Estimates from a network trained on simulations

* Zn3TeO6 (space group R3): ML-DFT (r2SCAN) static relative permittivity 15.3
* SrPa2O6 (space group P-3m1, No. 164): ML-DFT (r2SCAN) static relative permittivity 22.6
* ordered Sc3Si0.5Ge0.5S2N3 (space group P3, No. 143): ML-DFT (r2SCAN) static relative permittivity 20.9
* Ho3LuO6 (space group P-6m2, No. 187): ML-r2SCANh static relative permittivity 12.5
* MgAs4H2Br10F26 (space group Cm, No. 8): ML-DFT (r2SCAN) static relative permittivity 5.60
* C16H10BrNO4 (space group P-1, No. 2): ML-r2SCAN and HSE06 static relative permittivity 4.18
* Ti3SnPbO9 (space group P1, No. 1): ML-r2SCAN and r2SCAN+rVV10 static relative permittivity 48.3
* MnTa2O6 (space group P-31m, No. 162): ML-hybrid DFT (HSE06) static relative permittivity 23.7
* Sn4GeCO8 (space group Cc, No. 9): ML-PBEsol+U static relative permittivity 19.2
* BaCa2BrF5 (space group P4/nmm, No. 129): ML-DFT (r2SCAN) static relative permittivity 10.2
* MgCo2F6 (space group P-31m, No. 162): ML-r2SCAN+U and HSE06 static relative permittivity 5.76
* CrF3 (space group R-3c, No. 167): ML-DFT (r2SCAN) static relative permittivity 5.39
* MnFe2Ge4PbO12 (space group P2/c, No. 13): ML-r2SCAN+U and HSE06 static relative permittivity 14.4
* La4O4Se3 (space group Amm2, No. 38): ML-DFT (r2SCAN) static relative permittivity 24.2
* Ag15Pd2Ir15S32 (space group P2, No. 3): ML-DFT (r2SCAN) static relative permittivity 14.6
* SrHgHfS4 (space group Pnn2): ML-r2SCAN+rVV10 static relative permittivity 26.3
* VZrF6·5H2O (space group C2, No. 5): ML-r2SCAN+U+rVV10 and HSE06 static relative permittivity 5.97
* ScAlSiO5 (space group C2/c, No. 15): ML-r2SCAN and HSE06 static relative permittivity 12.4
* KBaP (space group P-62m, No. 189): ML-r2SCAN and r2SCAN+rVV10 static relative permittivity 17.4
* GdCoTeO6 (space group P-1, No. 2): ML-r2SCAN+U and HSE06 static relative permittivity 12.7
* CuCrSnS4 (space group Imma, No. 74): ML-DFT (r2SCAN) static relative permittivity 13.6
* Na3Ga(CO3)(PO4) (space group P2_1/m, No. 11): ML-r2SCAN+U and HSE06 static relative permittivity 6.7
* ordered Sr2CuSi0.5Ge0.5Se5 (space group P-1, No. 2): ML-r2SCAN and HSE06 static relative permittivity 13.0
* Ba2Ca2BiAsS (space group I4mm, No. 107): ML-r2SCAN and r2SCAN+rVV10 static relative permittivity 24.4
* Sr3SiC2O4 (space group Pnma, No. 62): ML-DFT (r2SCAN) static relative permittivity 10.3
* Cs4Yb4BiSbAs2 (space group P4mm, No. 99): ML-r2SCAN and r2SCAN+rVV10 static relative permittivity 12.5
* MnV3Br11 (space group P6_522, No. 179): ML-r2SCAN and r2SCAN+rVV10 static relative permittivity 7.3
* HgZnTe2 (space group Cm): ML-r2SCAN and r2SCAN+rVV10 static relative permittivity 15.6
* La4O4Te3 (space group Amm2): ML-DFT (r2SCAN) static relative permittivity 28.2
* K2Mn(SO4)2 (space group I4mm, No. 107): ML-r2SCAN+U and HSE06 static relative permittivity 7.0
* CsO3 (space group P2_1/c, No. 14): ML-r2SCAN, with HSE06's ε∞ static relative permittivity 5.83
* Sr2IrSbO6 (space group Fm-3m): ML-DFT (r2SCAN) static relative permittivity 17.9